# Machine-learning estimates for known or invented materials

We ran ML-r2SCAN+rVV10 on Tl(IO3)(SeO4) (P-1, triclinic) and found that its mass-specific isochoric heat capacity at 298 K is 0.360 J g⁻¹ K⁻¹. When Y6BiO12 (R-3, rhombohedral) is calculated with ML-r2SCAN, the mass-specific isochoric heat capacity at 298 K is 0.418 J g⁻¹ K⁻¹. When Zr6Ir7Al16 (Fm-3m, cubic) is calculated with ML-r2SCAN, the mass-specific isochoric heat capacity at 298 K is 0.276 J g⁻¹ K⁻¹. We ran ML-r2SCAN on SrAlO(BO3) (Pccn, orthorhombic) and found that its mass-specific isochoric heat capacity at 298 K is 0.598 J g⁻¹ K⁻¹. When MgIn2SnAs4 (I-42m, tetragonal) is calculated with ML-r2SCAN+rVV10, the mass-specific isochoric heat capacity at 298 K is 0.280 J g⁻¹ K⁻¹. We ran ML-r2SCAN on Ca4IrMg (F-43m, cubic) and found that its mass-specific isochoric heat capacity at 298 K is 0.386 J g⁻¹ K⁻¹. When MgZnCdIn2Te6 (Cm, monoclinic) is calculated with ML-r2SCAN+rVV10, the mass-specific isochoric heat capacity at 298 K is 0.221 J g⁻¹ K⁻¹. We ran ML-r2SCAN on GeV4Se4S4 (F-43m, cubic) and found that its mass-specific isochoric heat capacity at 298 K is 0.410 J g⁻¹ K⁻¹.